Neural-network predictions for materials that may not exist (not simulated directly)

We ran an ML model of a learned potential on a-Te60As23S17 and found that its ρ_mass is 5.10 g/cm^3.
When orthorhombic NbAl3SiGe3 (Cmcm, #63) is calculated with ML-r²SCAN, the estimated energy gap is 0.00 eV.
When a single B ↔ Ti site swap in orthorhombic Ti3Hg2B4 (Immm, #71) (charge: 0) is calculated with ML-r²SCAN, the close anti-site pair energy is 5.14 eV.
When Fm-3m Cu(110) on P-3m1 Mg3Nb6O11(01-12) is calculated with ML-r2SCAN+rVV10 with HSE06 band edges (remark: this method failed a lab check), the ΦBn is 0.51 eV.
We ran ML-HSE06 with spin–orbit coupling on the InAs–CdS heterointerface, strained to InP (001) (remark: this method failed a lab check) and found that its CBO (CdS relative to InAs) is 0.28 eV.
We ran ML-r²SCAN on cubic V3Ni24Sn5 (Pm-3m, #221) and found that its heat of formation is -0.14 eV per atom.
When ScNi2Ga on ZnO(0001) is calculated with ML-r²SCAN, the interfacial energy is -3.10 J/m2.
When the La0.5Y0.5LuO3–La0.5Bi0.5In0.5Lu0.5O3 heterointerface, strained to BaHf0.25Ti0.75O3 (001) is calculated with an ML model of a dielectric-dependent hybrid with spin–orbit coupling (remark: this method failed a lab check), the VBO (La0.5Y0.5LuO3 relative to La0.5Bi0.5In0.5Lu0.5O3) is -0.40 eV.